Predictions of a model fitted to DFT for real and hypothetical materials:

When a Si₀.₂₈₁₂₅Ge₀.₆₅₆₂₅Sn₀.₀₆₂₅/Ge₀.₈₇₅Sn₀.₁₂₅ heterostructure, (001) orientation, at the in-plane lattice constant of Si₀.₆₈₇₅Ge₀.₃₁₂₅ is calculated with ML-HSE06 + spin-orbit coupling (remark: this method failed a lab check), the valence band lineup (Si₀.₂₈₁₂₅Ge₀.₆₅₆₂₅Sn₀.₀₆₂₅ measured from Ge₀.₈₇₅Sn₀.₁₂₅) is -0.40 eV.
We ran ML-HSE06 + spin-orbit coupling on an AlAs₀.₇₅P₀.₂₅/Zn₀.₅Cd₀.₅S heterostructure, (001) orientation, at the in-plane lattice constant of GaAs (remark: this method failed a lab check) and found that its valence band lineup (AlAs₀.₇₅P₀.₂₅ measured from Zn₀.₅Cd₀.₅S) is 1.00 eV.
When an Al₀.₃₁₂₅Ga₀.₆₈₇₅N/In₀.₃₁₂₅Al₀.₆₈₇₅N heterostructure, (0001) orientation, at the in-plane lattice constant of Al₀.₁₈₇₅Ga₀.₈₁₂₅N is calculated with ML-HSE06 + spin-orbit coupling (remark: this method failed a lab check), the valence band lineup (Al₀.₃₁₂₅Ga₀.₆₈₇₅N measured from In₀.₃₁₂₅Al₀.₆₈₇₅N) is -0.22 eV.
When In0.5Al0.5P/In0.25Al0.75As0.5P0.5 on GaAs(001) is calculated with ML-HSE06 + spin-orbit coupling (remark: this method failed a lab check), the valence band lineup (In₀.₅Al₀.₅P measured from In₀.₂₅Al₀.₇₅As₀.₅P₀.₅) is -0.17 eV.
When CdSe0.3125Te0.6875/InAs0.4375P0.375Sb0.1875 on GaSb(110) is calculated with ML-HSE06 + spin-orbit coupling (remark: this method failed a lab check), the valence band lineup (CdSe₀.₃₁₂₅Te₀.₆₈₇₅ measured from InAs₀.₄₃₇₅P₀.₃₇₅Sb₀.₁₈₇₅) is -0.12 eV.
We ran ML-HSE06 + spin-orbit coupling on an In₀.₆₂₅Ga₀.₃₇₅As/aluminum arsenide heterostructure, (001) orientation, at the in-plane lattice constant of InAs (remark: this method failed a lab check) and found that its valence band lineup (In₀.₆₂₅Ga₀.₃₇₅As measured from AlAs) is 0.31 eV.
When an In₀.₃₇₅Al₀.₆₂₅As/In₀.₆₂₅Al₀.₃₇₅As heterostructure, (110) orientation, at the in-plane lattice constant of GaAs is calculated with ML-HSE06 + spin-orbit coupling (remark: this method failed a lab check), the valence band lineup (In₀.₃₇₅Al₀.₆₂₅As measured from In₀.₆₂₅Al₀.₃₇₅As) is -0.22 eV.
We ran ML-HSE06 + spin-orbit coupling on an Al₀.₂₅Ga₀.₇₅As/GaAs₀.₉₃₇₅Sb₀.₀₆₂₅ heterostructure, (001) orientation, at the in-plane lattice constant of GaAs (remark: this method failed a lab check) and found that its valence band lineup (Al₀.₂₅Ga₀.₇₅As measured from GaAs₀.₉₃₇₅Sb₀.₀₆₂₅) is -0.26 eV.
When an Al₀.₉₃₇₅Ga₀.₀₆₂₅As/In₀.₄₃₇₅Al₀.₅₆₂₅As₀.₅P₀.₅ heterostructure, (001) orientation, at the in-plane lattice constant of InAs is calculated with ML-HSE06 + spin-orbit coupling (remark: this method failed a lab check), the valence band lineup (Al₀.₉₃₇₅Ga₀.₀₆₂₅As measured from In₀.₄₃₇₅Al₀.₅₆₂₅As₀.₅P₀.₅) is 0.07 eV.
When an In₀.₈₇₅Ga₀.₁₂₅As/In₀.₄₃₇₅Ga₀.₅₆₂₅P heterostructure, (001) orientation, at the in-plane lattice constant of InP is calculated with ML-HSE06 + spin-orbit coupling (remark: this method failed a lab check), the valence band lineup (In₀.₈₇₅Ga₀.₁₂₅As measured from In₀.₄₃₇₅Ga₀.₅₆₂₅P) is 0.34 eV.
We ran ML-HSE06 + spin-orbit coupling on an In₀.₃₁₂₅Al₀.₆₈₇₅N/Mg₀.₂₅Cd₀.₁₂₅Zn₀.₆₂₅O heterostructure, (0001) orientation, at the in-plane lattice constant of Al₀.₆₂₅Ga₀.₃₇₅N (remark: this method failed a lab check) and found that its valence band lineup (In₀.₃₁₂₅Al₀.₆₈₇₅N measured from Mg₀.₂₅Cd₀.₁₂₅Zn₀.₆₂₅O) is 0.06 eV.
We ran ML-HSE06 + spin-orbit coupling on an In₀.₃₁₂₅Al₀.₆₈₇₅As₀.₅₆₂₅P₀.₄₃₇₅/aluminum phosphide heterostructure, (110) orientation, at the in-plane lattice constant of In₀.₁₂₅Ga₀.₈₇₅P (remark: this method failed a lab check) and found that its valence band lineup (In₀.₃₁₂₅Al₀.₆₈₇₅As₀.₅₆₂₅P₀.₄₃₇₅ measured from AlP) is 0.78 eV.
We ran ML-HSE06 + spin-orbit coupling on Al0.0625Ga0.9375As0.5625Sb0.4375/Al0.6875Ga0.3125Sb on InP(001) (remark: this method failed a lab check) and found that its valence band lineup (Al₀.₀₆₂₅Ga₀.₉₃₇₅As₀.₅₆₂₅Sb₀.₄₃₇₅ measured from Al₀.₆₈₇₅Ga₀.₃₁₂₅Sb) is -0.21 eV.
When In0.5Al0.5As/CdS on InP(110) is calculated with ML-HSE06 + spin-orbit coupling (remark: this method failed a lab check), the valence band lineup (In₀.₅Al₀.₅As measured from CdS) is 1.20 eV.
We ran ML-HSE06 + spin-orbit coupling on Al0.8125Ga0.1875As/AlAs on GaAs(110) (remark: this method failed a lab check) and found that its valence band lineup (Al₀.₈₁₂₅Ga₀.₁₈₇₅As measured from AlAs) is 0.11 eV.
When an Al₀.₅₆₂₅Ga₀.₄₃₇₅As₀.₅P₀.₅/Al₀.₆₂₅Ga₀.₃₇₅P heterostructure, (001) orientation, at the in-plane lattice constant of Al₀.₅₆₂₅Ga₀.₄₃₇₅P is calculated with ML-HSE06 + spin-orbit coupling (remark: this method failed a lab check), the valence band lineup (Al₀.₅₆₂₅Ga₀.₄₃₇₅As₀.₅P₀.₅ measured from Al₀.₆₂₅Ga₀.₃₇₅P) is 0.43 eV.
When GaAs0.6875P0.3125/GaAs0.5P0.5 on GaAs(001) is calculated with ML-HSE06 + spin-orbit coupling (remark: this method failed a lab check), the valence band lineup (GaAs₀.₆₈₇₅P₀.₃₁₂₅ measured from GaAs₀.₅P₀.₅) is 0.06 eV.
We ran ML-HSE06 + spin-orbit coupling on an In₀.₁₈₇₅Ga₀.₈₁₂₅As/In₀.₄₃₇₅Ga₀.₅₆₂₅As₀.₉₃₇₅P₀.₀₆₂₅ heterostructure, (001) orientation, at the in-plane lattice constant of GaP (remark: this method failed a lab check) and found that its valence band lineup (In₀.₁₈₇₅Ga₀.₈₁₂₅As measured from In₀.₄₃₇₅Ga₀.₅₆₂₅As₀.₉₃₇₅P₀.₀₆₂₅) is -0.05 eV.
When In0.6875Al0.3125As0.875P0.125/ZnS0.3125Te0.6875 on InP(001) is calculated with ML-HSE06 + spin-orbit coupling (remark: this method failed a lab check), the valence band lineup (In₀.₆₈₇₅Al₀.₃₁₂₅As₀.₈₇₅P₀.₁₂₅ measured from ZnS₀.₃₁₂₅Te₀.₆₈₇₅) is 0.06 eV.
We ran ML-HSE06 + spin-orbit coupling on a GaAs₀.₈₇₅P₀.₁₂₅/zinc selenide heterostructure, (110) orientation, at the in-plane lattice constant of GaAs (remark: this method failed a lab check) and found that its valence band lineup (GaAs₀.₈₇₅P₀.₁₂₅ measured from ZnSe) is 0.92 eV.
We ran ML-HSE06 + spin-orbit coupling on an Al₀.₆₈₇₅Ga₀.₃₁₂₅As/Al₀.₆₈₇₅In₀.₃₁₂₅As₀.₅₆₂₅P₀.₄₃₇₅ heterostructure, (001) orientation, at the in-plane lattice constant of InP (remark: this method failed a lab check) and found that its valence band lineup (Al₀.₆₈₇₅Ga₀.₃₁₂₅As measured from Al₀.₆₈₇₅In₀.₃₁₂₅As₀.₅₆₂₅P₀.₄₃₇₅) is 0.19 eV.
When Si0.21875Ge0.78125/Si on Si0.5Ge0.5(110) is calculated with ML-HSE06 + spin-orbit coupling (remark: this method failed a lab check), the valence band lineup (Si₀.₂₁₈₇₅Ge₀.₇₈₁₂₅ measured from Si) is 0.58 eV.
When an In₀.₃₇₅Ga₀.₆₂₅As₀.₈₁₂₅Sb₀.₁₈₇₅/In₀.₀₆₂₅Al₀.₉₃₇₅As heterostructure, (110) orientation, at the in-plane lattice constant of GaSb is calculated with ML-HSE06 + spin-orbit coupling (remark: this method failed a lab check), the valence band lineup (In₀.₃₇₅Ga₀.₆₂₅As₀.₈₁₂₅Sb₀.₁₈₇₅ measured from In₀.₀₆₂₅Al₀.₉₃₇₅As) is 0.48 eV.
We ran ML-HSE06 + spin-orbit coupling on a magnesium telluride/Hg₀.₃₁₂₅Zn₀.₅₆₂₅Cd₀.₁₂₅Te heterostructure, (001) orientation, at the in-plane lattice constant of CdTe (remark: this method failed a lab check) and found that its valence band lineup (MgTe measured from Hg₀.₃₁₂₅Zn₀.₅₆₂₅Cd₀.₁₂₅Te) is -0.96 eV.
We ran ML-HSE06 + spin-orbit coupling on an Al₀.₃₁₂₅Ga₀.₆₈₇₅As₀.₅₆₂₅P₀.₄₃₇₅/AlAs₀.₆₈₇₅P₀.₃₁₂₅ heterostructure, (110) orientation, at the in-plane lattice constant of GaAs (remark: this method failed a lab check) and found that its valence band lineup (Al₀.₃₁₂₅Ga₀.₆₈₇₅As₀.₅₆₂₅P₀.₄₃₇₅ measured from AlAs₀.₆₈₇₅P₀.₃₁₂₅) is 0.36 eV.
When an In₀.₆₂₅Ga₀.₃₇₅As/MgS₀.₄₃₇₅Se₀.₅₆₂₅ heterostructure, (110) orientation, at the in-plane lattice constant of GaSb is calculated with ML-HSE06 + spin-orbit coupling (remark: this method failed a lab check), the valence band lineup (In₀.₆₂₅Ga₀.₃₇₅As measured from MgS₀.₄₃₇₅Se₀.₅₆₂₅) is 1.86 eV.
We ran ML-HSE06 + spin-orbit coupling on a gallium antimonide/In₀.₈₇₅Ga₀.₁₂₅Sb heterostructure, (110) orientation, at the in-plane lattice constant of InAs₀.₉₃₇₅Sb₀.₀₆₂₅ (remark: this method failed a lab check) and found that its valence band lineup (GaSb measured from In₀.₈₇₅Ga₀.₁₂₅Sb) is -0.32 eV.
When an Al₀.₅₆₂₅Ga₀.₄₃₇₅P/Al₀.₄₃₇₅Ga₀.₅₆₂₅As₀.₇₅Sb₀.₂₅ heterostructure, (001) orientation, at the in-plane lattice constant of Al₀.₈₇₅Ga₀.₁₂₅As is calculated with ML-HSE06 + spin-orbit coupling (remark: this method failed a lab check), the valence band lineup (Al₀.₅₆₂₅Ga₀.₄₃₇₅P measured from Al₀.₄₃₇₅Ga₀.₅₆₂₅As₀.₇₅Sb₀.₂₅) is -0.81 eV.
We ran ML-HSE06 + spin-orbit coupling on a Si₀.₈₁₂₅Ge₀.₁₈₇₅/Si₀.₈₁₂₅Ge₀.₀₆₂₅Sn₀.₁₂₅ heterostructure, (001) orientation, at the in-plane lattice constant of Si (remark: this method failed a lab check) and found that its valence band lineup (Si₀.₈₁₂₅Ge₀.₁₈₇₅ measured from Si₀.₈₁₂₅Ge₀.₀₆₂₅Sn₀.₁₂₅) is -0.37 eV.
When Al0.8125Ga0.1875As/In0.375Al0.625P0.75Sb0.25 on GaAs(001) is calculated with ML-HSE06 + spin-orbit coupling (remark: this method failed a lab check), the valence band lineup (Al₀.₈₁₂₅Ga₀.₁₈₇₅As measured from In₀.₃₇₅Al₀.₆₂₅P₀.₇₅Sb₀.₂₅) is -0.43 eV.
When an Al₀.₇₅Ga₀.₂₅Sb/gallium antimonide heterostructure, (001) orientation, at the in-plane lattice constant of AlSb is calculated with ML-HSE06 + spin-orbit coupling (remark: this method failed a lab check), the valence band lineup (Al₀.₇₅Ga₀.₂₅Sb measured from GaSb) is -0.39 eV.
We ran ML-HSE06 + spin-orbit coupling on an In₀.₅₆₂₅Al₀.₄₃₇₅As₀.₆₈₇₅P₀.₃₁₂₅/In₀.₆₂₅Al₀.₃₇₅As heterostructure, (001) orientation, at the in-plane lattice constant of InP (remark: this method failed a lab check) and found that its valence band lineup (In₀.₅₆₂₅Al₀.₄₃₇₅As₀.₆₈₇₅P₀.₃₁₂₅ measured from In₀.₆₂₅Al₀.₃₇₅As) is -0.17 eV.